Rough figures, taken from calculations and perturbed at random

Calculations on the first-neighbour pair formed by interstitial H and one Ge atom in place of a host Y atom in C-type Y2O3 with approximate HSE06 yield a thermodynamic charge transition level (+2/0) from the valence band of 3.79 eV.
Calculations on substitutional Si on the N site in the first coordination shell of B occupying one Si site in β-Si3N4 with approximate HSE06 (remark: B_Si–Si_N(0) can rearrange into a lower defect; B_Si–Si_N can rearrange into a lower defect) yield a charge-conserving binding energy for B_Si(-1) + Si_N(+1) → B_Si–Si_N(0) of 1.88 eV.
With approximate HSE06, we obtain for an Au_Si substitution next to a S atom occupying a Si site in diamond cubic Si [Fd-3m] a E_C − ε(0/-1) of -0.1 eV.
Calculations on one Ge atom in place of a host Al atom in the first coordination shell of Ge occupying one Al site in alpha-Al2O3 with approximate HSE06 yield a binding energy of the complex formed via Ge_Al(+1) + Ge_Al(+1) → Ge_Al–Ge_Al(+2) of -0.53 eV.
Calculations on the nearest-neighbour configuration of Hf on the Al sublattice and the Si-on-Al substitution in wurtzite AlN [P63mc] with approximate HSE06 yield a binding energy (positive if they attract) (Hf_Al(0) + Si_Al(+1) → Hf_Al–Si_Al(+1)) of -0.49 eV.
Calculations on Nb on the Ti sublattice and Ga at a site normally held by Ti side by side in rutile TiO2 with approximate HSE06 (remark: sensitive to the host's soft mode) yield a ε(+1/0) above the valence band maximum of 0.04 eV.
Calculations on Re(Co) diffusing via V(Co) in Co [P63/mmc] (hcp) with approximate r2SCAN yield a migration barrier (in all three dimensions) of 1 eV.
With approximate r2SCAN, we obtain for Ar(i) [0] in SiC [F-43m] (3C) a migration enthalpy (in all three dimensions) of 1.79 eV.
With approximate HSE06, we obtain for the Mg_In-V_P complex in cubic InP [F-43m] a reaction energy gain for Mg_In(-1) + v_P(+1) → Mg_In–v_P(0) of 0.62 eV.
With approximate HSE06, we obtain for Ca at a site normally held by Zr and La substituting for Zr on neighbouring sites in monoclinic ZrO2 [P21/c] (remark: the host may rearrange around Ca_Zr–La_Zr(+2); the host may rearrange around Ca_Zr–La_Zr(0)) a +2/0 charge-state transition energy above the VBM of 0.18 eV.
With approximate r2SCAN, we obtain for interstitial Ti with charge +3 in rutile SnO2 (unpaired electrons: 1) (remark: At the lowest form or the saddle a carrier is only weakly bound, and spreads over much of the supercell) an activation energy for migration (along [0 0 1]) of 0.11 eV.
Calculations on a nearest-neighbor pair of Mg replacing a B atom and C substituting for N in h-BN [P63/mmc] with approximate HSE06 yield an energy released by the reaction C_N(0) + Mg_B(+1) → C_N–Mg_B(+1) of 1.16 eV.
With approximate HSE06, we obtain for a complex of Al on the Ge site and a vacant Ge site in germanium (remark: Al_Ge–v_Ge(-2) may not be converged) an energy lowering upon pairing, Al_Ge(-1) + v_Ge(-1) → Al_Ge–v_Ge(-2) of 0.73 eV.
Calculations on Mo on In's site next to Si on In's site in bixbyite In2O3 [Ia-3] with approximate HSE06 yield a transition level above valence band (+4/+3) of 1.08 eV.
Calculations on a complex of a titanium atom occupying a hafnium site and a silicon vacancy in hafnon, HfSiO4 with approximate HSE06 (remark: Ti_Hf–v_Si(-4) may not be converged; the host may rearrange around Ti_Hf–v_Si(-5); Ti_Hf–v_Si(-5) may not be converged; Ti_Hf–v_Si can rearrange into a lower defect) yield a transition level above valence band (-4/-5) of 5.78 eV.
Calculations on Sb on Ge's site next to a vacancy of Ge in rutile GeO2 [P42/mnm] with approximate HSE06 (remark: the host may rearrange around Sb_Ge–v_Ge(+3); a lower state of Sb_Ge–v_Ge(+3) may be missing; the host may rearrange around Sb_Ge–v_Ge(+1)) yield a transition level above valence band (+3/+1) of 0.48 eV.
With approximate HSE06, we obtain for the F_S-V_S complex in bulk 2H-MoS2 a complex binding energy for total charge 0 of 0.19 eV.
Calculations on the Hf_In-Sn_Ga complex in InGaZnO4 [P2/m] (an ordered alloy) with approximate HSE06 (remark: Hf_In–Sn_Ga(+2) can rearrange into a lower defect) yield a fixed-charge binding energy (q = +2) of -0.03 eV.
Calculations on interstitial F diffusion in GaP [F-43m] (zinc-blende, charge -1) with approximate r2SCAN yield a migration barrier (in all three dimensions) of 0.89 eV.
Calculations on a nearest-neighbor pair of a vacant O site and a vacancy on the Be site in wurtzite BeO [P63mc] with approximate HSE06 yield a thermodynamic charge transition level (0/-1) from the valence band of 5.57 eV.
Calculations on the Si_Sc-H_i pair in bixbyite Sc2O3 with approximate HSE06 yield an energy of the +2/0 transition above the valence band top of 3.93 eV.
Calculations on C at an O site paired with a F atom at an interstitial site in monoclinic HfO2 [P21/c] with approximate HSE06 (remark: C_O–F_i(+4) can rearrange into a lower defect; C_O–F_i can rearrange into a lower defect; F_i can rearrange into a lower defect) yield an energy lowering upon pairing, C_O(+5) + F_i(-1) → C_O–F_i(+4) of 2.8 eV.
Calculations on a single Na atom replacing Mg directly beside B on the Mg sublattice in rock-salt MgO with approximate HSE06 yield a neutral-state association energy of 6.24 eV.
Calculations on Mg on the Hf site next to N on the O site in Hf0.5Zr0.5O2 in hafnia's polar orthorhombic form, with Hf and Zr in alternate (001) planes with approximate HSE06 yield a binding energy (attraction positive) for Mg_Hf(-2) + N_O(+1) → Mg_Hf–N_O(-1) of 1.07 eV.
With approximate r2SCAN, we obtain for P(i), q = +3 in LiTaO3 (rhombohedral) a migration barrier (within the (0 0 1) plane) of 3.63 eV.
With approximate HSE06, we obtain for a nearest-neighbor pair of In substituting for Ga and substitutional F on the N sublattice in wurtzite GaN a fixed-charge binding energy (q = 0) of 0.78 eV.
With approximate HSE06, we obtain for a nearest-neighbor pair of Zn on the Ga site and As on the Ga site in cubic GaAs a binding energy (positive if they attract) (As_Ga(0) + Zn_Ga(-1) → As_Ga–Zn_Ga(-1)) of -0.26 eV.
With approximate HSE06, we obtain for Al on C's site next to Al on C's site in diamond an energy of the -1/-2 transition above the valence band top of 4.93 eV.
With approximate r2SCAN, we obtain for interstitial S diffusion in SiGe [F-43m] (ordered zinc-blende, charge 0) (remark: The program warned of excitonic_instability at the lowest form or on the highest hop, so an electronic state may not be the lowest; At the highest saddle the closed shell isn't the lowest electronic state) a migration barrier (in all three dimensions) of 1.67 eV.
With approximate HSE06, we obtain for Zr_Ga + V_Ga complex carrying total charge -2 in GaSb [F-43m] (zinc-blende) a migration barrier (at least along [1 2 -1]) of 1.97 eV.
Calculations on interstitial H atoms in fcc Rh with approximate r2SCAN yield a migration enthalpy (in all three dimensions) of 0.21 eV.